1. orthorhombic Sc2HfN3 (1 1 2) surface [Immm]: ML-DFT-r2SCAN workfunction 2.0 eV
2. BiRhRuO6 [Cc], (010) surface: ML-DFT-r2SCAN workfunction 5.8 eV
3. orthorhombic CaLaNiPt (0 2 1) surface [Pmmm]: ML-DFT-r2SCAN workfunction 2.7 eV
4. monoclinic CaYSi2B2Ir6 (2 1 0) surface [Pc]: ML-DFT-r2SCAN workfunction 4.4 eV
5. monoclinic MgPd2 (1 3 2) surface [C2/m]: ML-DFT-r2SCAN workfunction 4.4 eV
6. cubic NiAl (nickel monoaluminide) [Pm-3m], (1 1 1) face: ML-DFT-r2SCAN workfunction 4.5 eV
7. hexagonal Hf3Mg3Ag6Pt (0001) surface [P6/mmm]: ML-DFT-r2SCAN workfunction 3.8 eV
8. cubic Pt2ZrFe (1 1 1) surface [Fm-3m]: ML-DFT-r2SCAN workfunction 4.2 eV
9. cubic Ta21V3Zn16SiC7 (3 1 0) surface [P4132]: ML-DFT-r2SCAN workfunction 4.1 eV
10. monoclinic ZrTe2O (1 0 1) surface [P21/m]: ML-r2SCAN+D4 workfunction 4.6 eV
11. Sr2Mg5In5Cu2Pd [Cmmm], (021) surface: ML-DFT-r2SCAN workfunction 3.4 eV
12. cubic BaW4O12 (1 1 0) surface [Im-3m]: ML-DFT-r2SCAN workfunction 4.3 eV
13. Ge2Te [R-3m], (0001) surface: ML-DFT-r2SCAN workfunction 4.4 eV
14. orthorhombic TiNiGe (1 1 2) surface [Imma]: ML-DFT-r2SCAN workfunction 4.5 eV
15. orthorhombic MgCoZn2 (1 0 3) surface [Immm]: ML-DFT-r2SCAN workfunction 4.0 eV
16. tetragonal CaCu9Al4 (1 0 2) surface [I4/mcm]: ML-DFT-r2SCAN workfunction 4.1 eV
17. hexagonal GeIrO3 (11-21) surface [P-62m]: ML-DFT-r2SCAN workfunction 5.5 eV
18. orthorhombic Ba3In5 (1 5 0) surface [Cmcm]: ML-DFT-r2SCAN workfunction 2.6 eV
19. tetragonal Sc2MnAlC (1 0 3) surface [P4/mmm]: ML-DFT-r2SCAN workfunction 3.5 eV
20. orthorhombic Nb12V6Sn2BiRh3 (0 1 2) surface [Pmm2]: ML-DFT-PBEsol workfunction 4.1 eV
21. Hf5Sb3 [P63/mcm], (10-12) surface: ML-DFT-r2SCAN workfunction 3.9 eV
22. Te2Fe6C [I4/mmm], (100) surface: ML-DFT-r2SCAN workfunction 4.3 eV
23. MgZrZnGa [P-3m1], (01-12) surface: ML-DFT-r2SCAN workfunction 4.0 eV
24. tetragonal YMg2SnN (0 0 1) surface [P4/mmm]: ML-DFT-r2SCAN workfunction 3.0 eV